Values estimated by a neural network

Sr2Ho3Te6 in C2/m by ML-DFT-HSE06 → average volume per atom 35.2 Å³ per atom
ZrRuPt2 in No. 123 by ML-DFT-r2SCAN → largest spin magnetic moment in an atom-centered sphere 0.54 μB
Sc10Al8Cu3Ni8Pt in No. 65 by ML-DFT-r2SCAN → interband ε2 averaged over 800–2500 nm 36.7
Ce2AlTe4MoO15 in No. 26 by ML-r²SCAN+U → phonon contribution to the Helmholtz free energy (T = 298 K) 32 meV/atom
Zr2SeS in No. 194 by ML-DFT-r2SCAN → absorption cross section per particle volume (C_abs/V) for a small sphere immersed in water, 400 to 700 nm 21.8 μm²/μm³
tetragonal MgH2(100) covered by orthorhombic Ag2GeO3(011) by ML-r²SCAN+rVV10 with HSE06 band edges → barrier height for electrons going from MgH2 to Ag2GeO3 -2.50 eV
SrP2O6(10-1) surface in No. 14 by ML-DFT-r2SCAN → energy of occupied surface states above the valence band maximum 1.03 eV
CaZrSiO5(100) surface in No. 15 by ML-DFT-r2SCAN → predicted Eg(surface) 4.52 eV
GaAl3Sb3As in No. 31, H interstitial by ML-r²SCAN+rVV10, against HSE06's band edges → depth of the defect's deepest level from the nearer band edge 0.418 eV
Li4CaSiNiF12 in No. 225 by ML-r²SCAN + SOC → SOC-induced spin-splitting parameter α (conduction band) 0.0000 eV Å
Al2V4SnTe3Se8 in C2 by ML-DFT-r2SCAN → phonon contribution to the Helmholtz free energy (T = 200 K) 5.0 meV/atom
BaCoNpO5 in No. 15 by ML-r²SCAN+U → E(VB) − E(VB−1) in the spin channel of the valence-band maximum 0.173 eV